Estimated by a model fitted to DFT

- bixbyite In2O3, nearest-neighbour pair of P on the O sublattice and substitutional Al on the In site: surrogate HSE06 pair binding energy for a Fermi level at the conduction band's bottom 0.2 eV
- β-Ga2O3, Fe-on-Ga substitution paired with As at a site normally held by O at nearest-neighbour distance: ML-predicted HSE06 equilibrium binding energy at the host's own trapped hole's level 0.19 eV